Estimates from a network trained on simulations for real and hypothetical materials (not calculations)

Sc6CrO12 (space group R-3) was studied in ML-r2SCAN (remark: without LO-TO splitting), where its highest-frequency Γ mode without LO–TO splitting equals 750 cm⁻¹.
Within ML-HSE06, a-As₀.₆₁Sb₀.₂₁Te₀.₁₈ (remark: a learned potential made the glass) is found to have a predicted electronic band gap ignoring tail states of 1.33 eV.
Within ML-r2SCAN+rVV10, a CuZn(110)/rhenium diboride-type ReB₂(101̄0) stack (remark: this method failed a lab check) is found to have an ideal work of separation of 3.68 J/m².
Within ML-r2SCAN, MnNb₃ (space group R3̄c) is found to have a heat of formation of 0.05 eV/atom.
Ti on Sb's site in SbIF2 (space group Pmn21) was studied in ML-HSE06 (remark: further charges may be stable), where its E(0/+1) - E_VBM equals 0.96 eV.
Within ML-DD-RSH-CAM, I_Te in Ba₃Te₂O (space group R3c) (remark: further charges may be stable) is found to have an E(0/+1) - E_VBM of 3.09 eV.
CdHg₂S₃ (space group Cmc2₁) was studied in ML-r2SCAN+rVV10 (remark: without LO-TO splitting), where its highest-frequency Γ mode without LO–TO splitting equals 297 cm⁻¹.
a crystalline IrW/amorphous HfO₂ gate stack, with 2 O/nm² at the interface was studied in ML-r2SCAN (remark: a learned potential made the glass), where its work of separation with slabs frozen at the interface geometry equals 2.91 J/m².
CaPdO(AsO4) (space group P-1) was studied in ML-HSE06, on the structure from r2SCAN0, where its ion-clamped dielectric constant from the HSE06 hybrid functional equals 6.39.
Within ML-r2SCAN, Ba₃Ti₃O₁₂Ga₂ (space group P6̄2m) is found to have a conduction-band effective mass of 1.50 mₑ.
K2NaInAs2 (space group Ibam) (at 300 K) was studied in ML-r2SCAN+rVV10, where its κL (isotopically pure) equals 1.65 W/(m K).
Sn₂Ag₃CuTe₆ (space group P3₁21) was studied in ML-r2SCAN+rVV10, where its heat of formation equals -0.11 eV/atom.
Ga₀.₇₅In₀.₂₅N/Ga₀.₅₆₂₅Al₀.₄₃₇₅N, pseudomorphic on GaN(0001) was studied in ML-HSE06 + SOC (remark: this method failed a lab check), where its valence-band offset (In₀.₂₅Ga₀.₇₅N minus Al₀.₄₃₇₅Ga₀.₅₆₂₅N) equals 0.58 eV.
Within ML-HSE06, HfAl₄MgLu₂O₁₂ (space group Pm) is found to have an optical permittivity ε_opt of 3.60.
Within ML-r2SCAN+rVV10, a stack of two Sb₃SeBr₇ monolayers (remark: this method failed a lab check) is found to have a W_sep of 0.218 J/m².
V_O in Mg₅BaO₆ (space group C2/m) was studied in ML-HSE06 (remark: further charges may be stable), where its E(-1/0) - E_VBM equals 4.64 eV.
MgB₂O₆H₄ (space group C2/c) was studied in ML-HSE06, where its optical permittivity ε_opt equals 2.44.
Pd₂RuEr₆ (space group P6̄2m) was studied in ML-r2SCAN, where its incompressibility equals 73 GPa.
Within an ML model of the study of adsorption in HSE06+D4 (starting from r2SCAN+rVV10's structures), the (100) surface plane of Ni₃ZrSi₂ (space group C2/m) is found to have an adsorption energy E_ads of CO calculated using HSE06 with the D4 dispersion correction of -2.26 eV.
amorphous tungsten hafnium silicon aluminum oxynitride (Hf/(W+Hf+Si+Al) = 0.31, Si/(W+Hf+Si+Al) = 0.16, Al/(W+Hf+Si+Al) = 0.1, N/(N+O) = 0.11) was studied in ML-r2SCAN+rVV10 (remark: a learned potential made the glass), where its mass density equals 6.24 g/cc.
a Pb₃Sb/amorphous HfO₂ gate stack was studied in ML-r2SCAN (remark: a learned potential made the glass), where its work of separation with slabs frozen at the interface geometry equals 0.25 J/m².
A dilute In impurity in Sb (space group R3̄m) was studied in ML-r2SCAN+rVV10, where its heat of solution ΔH_sol from the pure element equals 0.12 eV.
The (01-15) surface of Ra2CaC6O6N6 (space group R-3) (from the bulk band edges) was studied in ML-HSE06, where its IP equals 7.20 eV.
Pb₂SnCdZn₂F₁₂ (space group P3̄1c) was studied in ML-r2SCAN, where its predicted bandgap equals 3.48 eV.